Machine-learning estimates, not calculations

surrogate HSE06 gives Ge diffusing interstitially in zinc-blende indium monophosphide (doubly negative) a migration barrier of 1.16 eV.
ML-predicted HSE06 predicts that Co diffusing interstitially in zinc-blende gallium(III) antimonide (singly positive) has a migration barrier of 0.49 eV.
ML-r²SCAN predicts that vanadium diffusing interstitially in hexagonal lanthanum sesquioxide (singly positive) has a migration barrier of 1.34 eV.
ML-r²SCAN gives vanadium diffusing interstitially in monoclinic zirconium(IV) oxide (doubly positive) a migration barrier of 2.7 eV.